C3Bi2Se2 (P-3); ML-DFT (r2SCAN); compression modulus: 32.3 GPa
La2CuNi3B6O16 (P21); ML-r2SCAN+U (remark: without LO-TO splitting); highest phonon wavenumber at q = 0 (without LO–TO splitting): 1345 1/cm
Sc2Co2Ni15 (R-3m); ML-DFT (r2SCAN); estimated VBM–CBM gap: 0.00 eV
LuHf2ZrN5 (Cmc21), (130) surface; ML-DFT (r2SCAN); IP: 3.74 eV
FeIn3 (Cmcm); ML-DFT (r2SCAN); shear modulus G: 32.3 GPa
Mn5CrO8 (001) (C2/m); an ML model of the study of adsorption in HSE06 (starting from r2SCAN's structures); E_ad of H using HSE06: -0.50 eV
Sb2Te(0001)/Ge4As2Te7(0001) junction; ML-r2SCAN+rVV10 (remark: this method failed a lab check); work of separation W_sep: 0.35 J/m2
CsBi(CO3)2 (C2/c); ML-hybrid DFT (HSE06); estimated VBM–CBM gap: 5.51 eV
Ge dissolved in Pd at 750 K; ML-DFT (r2SCAN); Gibbs energy of GB segregation: -0.59 eV
Ba6Se5 (C2/m), neutral missing selenium atom, μ_Se at the Se-rich limit; ML-r2SCAN+rVV10; formation enthalpy: 5.10 eV
NiCdPtO4 (Imma); ML-hybrid DFT (HSE06); estimated VBM–CBM gap: 2.27 eV
Ru3Ir/amorphous Al2O3 interface; ML-DFT (r2SCAN) (remark: a learned potential made the glass); ideal work of separation with unrelaxed surfaces: 1.62 J/m2